At the ML-r²SCAN+rVV10 level, monolayer PdS2 in contact with As (0001) shows an unrelaxed interfacial cleavage energy of 0.28 J m-2.
At the ML-r²SCAN+rVV10 level, amorphous Ge44Sb13Se23Ta20 (remark: a learned potential made the glass) shows a modulus of elasticity of 60 GPa.
At the ML-r2SCAN level, Zn7InCu8Pt4 (space group #12) shows a plasma frequency of 6.23 eV.
According to ML-r²SCAN+rVV10, glassy Ga–Si–Sb (46 at.% Ga, 44 at.% Si and 10 at.% Sb) (remark: a learned potential made the glass) has a formation energy of 0.13 eV/atom.
According to ML-r2SCAN, IrCa3 (space group P63/mmc) has an intrinsic resistivity at 300 K of 25.4 μΩ cm.
At the ML-r²SCAN with HSE06's shift level, amorphous Co87La13 oxide (remark: a learned potential made the glass; this method failed a lab check) shows an estimated optical band gap (Tauc) of 3.75 eV.
At the ML-r²SCAN+rVV10 level, glassy Zr–H (91 at.% Zr and 9 at.% H, 2.401 g/cm3) (remark: a learned potential made the glass) shows a modulus of elasticity of 78 GPa.
According to ML-r2SCAN, a (11-4)-oriented surface of Nb6C5O (space group #12) has a WF of 3.45 eV.